Surrogate-model predictions for real and hypothetical materials (not calculations)

At the ML model of a learned potential level, non-crystalline Si18As13Se69 shows a density ρ of 3.54 g/cc.
At the ML-r2SCAN+rVV10 level, non-crystalline Ga30Se54S16 (remark: a learned potential made the glass) shows a density ρ of 4.25 g/cc.
At the ML-DFT (r2SCAN) level, Fe3CoSi4 [P3] shows a predicted energy band gap of 0.00 eV.
According to ML-r2SCAN+rVV10, the (011) surface of Cs3Ti2ON3 [Pnma] has an ionization energy of 2.04 eV.
According to ML-r2SCAN+rVV10, amorphous Zn56Sb17Ge16W11 oxide (remark: a learned potential made the glass) has a density ρ of 5.79 g/cc.
At the ML-r2SCAN with HSE06's shift level, non-crystalline Ge24As33Se43 (remark: a learned potential made the glass; this method failed a lab check) shows a predicted Tauc gap of 1.21 eV.
According to ML-r2SCAN with HSE06's shift, amorphous Ga75K25 oxide (remark: a learned potential made the glass; this method failed a lab check) has a predicted Tauc gap of 3.45 eV.
According to ML-r2SCAN+rVV10, the (011) surface of Pt2BAs7F24 [Pm] has an E_surf of 0.14 J m-2.
According to ML-r2SCAN with HSE06 band edges, the point defect V_Ir in IrInLaO6 [P1] (in the growth regime where the defect forms most readily) (remark: further charges may be stable) has a formation energy for EF in the middle of the band gap of 5.20 eV.
According to ML-r2SCAN+rVV10 with HSE06 band edges, monolayer GaS on V(110) (remark: this method failed a lab check) has an electron Schottky barrier of 1.46 eV.
At the ML-r2SCAN with HSE06's shift level, non-crystalline (SiO2)0.889(P2O5)0.072(Al2O3)0.039 (remark: a learned potential made the glass; this method failed a lab check) shows a predicted Tauc gap of 7.70 eV.
At the ML-hybrid DFT (HSE06) level, Rb2KTbCl6 [P63mc] shows an ε_inf of 2.41.
According to ML-GW (G0W0@r2SCAN), TiGe3O8 [R3m] has a predicted energy band gap of 5.61 eV.
At the ML-DD-RSH-CAM level, the point defect Ge_Al in AlSb3O6 [Cmc21] (remark: further charges may be stable) shows a (+/0) donor level above the valence band of 3.56 eV.
At the ML-RPBE level, the (110) Ga2Mn6C surface [P4/mmm] shows a HCOO adsorption energy (RPBE) of -1.72 eV.
At the ML-r2SCAN with hybrid band edges level, amorphous Sc2Ge2O7 on 4H-SiC (remark: a learned potential made the glass; this method failed a lab check) shows a ΔEc (barrier for electrons) of 0.46 eV.
According to ML-r2SCAN+rVV10, bcc Nb(100) grown on zinc-blende BeTe(110), fit 2 (remark: this method failed a lab check) has a work of separation of 1.80 J m-2.
According to ML-DFT (r2SCAN), C8H16Cl2N4O2 [P21] (at 300 K) has an isotopically pure lattice thermal conductivity of 1.35 W/m-K.
At the ML-r2SCAN+rVV10 level, the (11-20) TaLi3SeS3 surface [R3m] shows an ionization energy of 5.60 eV.
According to ML-DFT (r2SCAN), the (010) Mn3CTe surface [Cmcm] has a work function φ of 4.25 eV.
At the ML-r2SCAN+rVV10 with HSE06 band edges level, hexagonal NbSi2(10-10)/orthorhombic LaYO3(100) (remark: this method failed a lab check) shows an electron Schottky barrier of 2.36 eV.
According to ML-r2SCAN+rVV10 with HSE06 band edges, a film of Cu(001) on LaInO3(001) has an electron Schottky barrier of 1.54 eV.
At the ML-r2SCAN+rVV10 with HSE06 band edges level, hexagonal Ni3N(0001)/cubic Mg3NF3(100) (remark: this method failed a lab check) shows an electron Schottky barrier of 2.66 eV.
According to ML-DFT (r2SCAN), Au2Pt2La5 [Cmce] has a ħω_p of 2.20 eV.